Values estimated by a neural network for known or invented materials:

[ML-DFT (r2SCAN)] Nb3Al on a-HfO2 (remark: a learned potential made the glass; this method failed a lab check): gate electrode EWF = 3.70 eV
[ML-HSE06 + SOC] InxGa1−xAs (x = 0.1875)/GaAs heterostructure on a (001) GaAs0.5625P0.4375 substrate (remark: this method failed a lab check): CBO (GaAs − In0.1875Ga0.8125As) = 0.21 eV
[ML-DFT (r2SCAN)] Bi5Y3O12 [Ia-3d], (1 1 0) slab: ionisation energy = 5.00 eV
[ML-r2SCAN with HSE06's shift] Mg18.9Si18.1B3.2O59.8 glass (remark: a learned potential made the glass; this method failed a lab check): estimated Tauc optical gap = 5.97 eV
[ML-DFT (r2SCAN)] RuB2 on diamond(001): interface energy per unit area = 4.14 J/m^2
[ML-r2SCAN+rVV10 with HSE06 band edges] tetragonal AgIn5Se8(001) with a D88 Ti5Si3(10-11) overlayer (remark: this method failed a lab check): electron Schottky barrier = 0.59 eV
[ML-r2SCAN+rVV10 with HSE06 band edges] Au(111)/SrHfO3(001): electron Schottky barrier = 2.86 eV
[ML-r2SCAN with HSE06's shift] Si22.1Y7.8La5.7O64.4 glass (remark: a learned potential made the glass; this method failed a lab check): estimated Tauc optical gap = 6.50 eV
[ML-DFT (r2SCAN)] Zn9Al3Li3P2O20 [P2_1], temperature: 300: lattice contribution to the thermal conductivity at room temperature (directional average, single isotope per element, r2SCAN + BTE) = 5.1 W/(m K)
[ML-DFT (r2SCAN)] AlGa2Au3 [Pmmn]: ħω_p = 6.14 eV
[ML-r2SCAN+rVV10] ordered Cs0.5K0.5CdI3 [R32], (10-11) slab: surface energy per unit area = 0.19 J/m^2
[ML-r2SCAN+rVV10] amorphous Te47Ta42Si11 oxide (remark: a learned potential made the glass): modulus of elasticity in tension = 64 GPa
[ML-r2SCAN+U] Nb2CoCa2O8 [P-1]: B0 = 120 GPa
[ML-r2SCAN with HSE06 band edges] silver thioarsenate (Ag3AsS4) [Pmn2_1], Tb_i center, at the allowed chemical potentials that minimize its formation energy (remark: further charges may be stable): formation energy ΔEf with the Fermi level at the center of the bandgap = 2.57 eV
[an ML model of the study of adsorption in HSE06+D4 (starting from r2SCAN's structures)] PtNbHfC [P-3m1], (0001) slab: E_ads(H) from HSE06+D4 = -0.30 eV
[ML-r2SCAN+rVV10] Sr2MnTeSe2 [Cmcm] (remark: without LO-TO splitting): highest-frequency Γ mode without LO–TO splitting = 238 cm⁻¹
[an ML model of a learned potential] germanium-arsenic-selenium glass (7 at.% Ge, 42 at.% As and 51 at.% Se): density = 4.22 g/cm3
[ML-r2SCAN+U] MnTiV2O6 [P1] (remark: without LO-TO splitting): highest-frequency Γ mode without LO–TO splitting = 676 cm⁻¹
[an ML model of a learned potential] germanium-selenium-sulfur glass (15 at.% Ge, 62 at.% Se and 23 at.% S): density = 3.53 g/cm3
[ML-r2SCAN+rVV10] monolayer phosphorene on Ru(10-10): energy per unit area to separate the interface into unrelaxed slabs = 5.21 J/m^2
[ML-DFT (r2SCAN)] Si22.3Sc8.8Mg5.5O63.4 glass (remark: a learned potential made the glass): estimated band gap including tail states = 4.32 eV
[ML-r2SCAN with HSE06's shift] TiO4 glass (remark: a learned potential made the glass; this method failed a lab check): estimated Tauc optical gap = 4.13 eV
[ML-r2SCAN+rVV10 with HSE06 band edges] Mo(110)/Bi2O3(010): electron Schottky barrier = 0.97 eV
[ML-HSE06 + SOC] In0.1875Al0.125Ga0.6875As/In0.0625Al0.4375Ga0.5As0.5P0.5 heterostructure on a (110) Ge substrate (remark: this method failed a lab check): CBO (In0.0625Al0.4375Ga0.5As0.5P0.5 − In0.1875Al0.125Ga0.6875As) = 0.29 eV
[ML-hybrid DFT (HSE06)] SnTiTl4O6 [P-1]: estimated electronic band gap = 2.17 eV
[ML-DFT (r2SCAN)] La2Ir3Si [R-3m]: B0 = 164 GPa
[ML-DFT (r2SCAN)] TiPd5Sb [P4/mmm]: E_f = -0.54 eV per atom
[ML-r2SCAN+rVV10] P-6m2 WC(10-11) on Cmc21 BaMgF4(010) (remark: this method failed a lab check): work of separation per unit area = 0.84 J/m^2
[an ML model of the study of adsorption in HSE06 (starting from r2SCAN's structures)] TiTaSb [I4/mmm], (1 0 3) slab: energy of adsorption of OH from the Heyd–Scuseria–Ernzerhof (HSE06) functional = -2.12 eV
[ML-r2SCAN+rVV10] K5Si2PSe6S4 [P-1]: B0 = 17.4 GPa
[ML-r2SCAN+rVV10] KMg4Sb3 [R3m]: mh* = 0.63 m_e
[ML-DFT (r2SCAN)] Pd6ZrY [P4/mmm]: average linear thermal expansion coefficient at room temperature = 10.9 ×10⁻⁶ K⁻¹